Estimates, from a fitted model

The material of interest, Nb2PdS6, has an ML-estimated thermal conductivity of 13 W m⁻¹ K⁻¹.